Estimated by a model fitted to DFT

- monoclinic HfO2 (P21/c), N on O's site next to Sc on Hf's site: ML-estimated HSE06 energy gain upon N_O(+4) + Sc_Hf(0) → N_O–Sc_Hf(+4) 1.66 eV